ML-r2SCAN+rVV10 predicts that the La (111)/TaN-terminated Ta₂N (1̄21̄1) (ε-Fe2N structure) interface (remark: this method failed a lab check) has a separation work of 2.81 J/m².
ML-r2SCAN+rVV10 predicts that the (101̄1) facet of ordered RbBr₀.₆₂₅Cl₀.₃₇₅ [R3̄m, #166] has a specific surface energy of 0.26 J/m².
ML-r2SCAN gives a neutral vacant oxygen site (VO) in Y₈PdIn₇O₂₄ [P1̄, #2] (O-rich growth conditions) an energy of formation of 2.74 eV.
ML-r2SCAN+rVV10 gives the (10-1) surface of GaSnTaS5 [P21/c] an ionization potential (IP) of 5.74 eV.
ML-r2SCAN predicts that Y₅Ni₁₉N₆ [P6/mmm, #191] has a bare plasma frequency ω_pl of 1.99 eV.
ML-r2SCAN predicts that Bi dissolved in Rh at 700 K has a free energy of grain boundary segregation of -0.92 eV.
ML-r2SCAN+rVV10 gives a HfTe₂ (0001)/CoSi (100) stack (remark: this method failed a lab check) an ideal work of separation (W_sep) of 0.84 J/m².
ML-HSE06 + spin-orbit coupling predicts that Ge/Al0.1875Ga0.8125As0.9375Sb0.0625 on InP(001) (remark: this method failed a lab check) has a VBM of Ge relative to Al₀.₁₈₇₅Ga₀.₈₁₂₅As₀.₉₃₇₅Sb₀.₀₆₂₅ of 0.56 eV.
ML-r2SCAN predicts that the (010) facet of Ni₃PtSi₄ [P2₁/m, #11] has a work function Φ of 4.89 eV.
ML-r2SCAN gives Zn3Al4O9 [Cmm2] an electronic part of the relative permittivity at the r²SCAN level of 3.11.
ML-r2SCAN with HSE06 band edges predicts that chromium replacing hafnium (CrHf) in Hf₃O₃N₂ [Cm, #8] (remark: further charges may be stable) has a charge-state transition level (0/−) referenced to the VBM of 1.47 eV.
ML-r2SCAN+U gives LaMnFe₃Ge₃F₂₆ [C222₁, #20] a CBM effective mass of 31 mₑ.
an ML model of the study of a defect (r2SCAN+rVV10, against HSE06's band edges, with one trapped carrier's self-interaction removed) gives Sc on Cd's site in Mg2CdSeS2 [Cmc21] (remark: further charges may be stable) a defect formation energy for a midgap Fermi level, minimized over the allowed atomic chemical potentials of 0.21 eV.
ML-r2SCAN predicts that NiTiO₄ [P2/c, #13] (temperature: 300 K) has a monoisotopic lattice thermal conductivity of 11.8 W/m·K.
ML-r2SCAN+rVV10 predicts that the Ta (110)/KBr (110) (rock salt structure) interface (remark: this method failed a lab check) has a separation work of 0.55 J/m².
ML-r2SCAN gives Mg₄Ga₃SnAs₃P₄ [P1̄, #2] an ε_s of 13.8.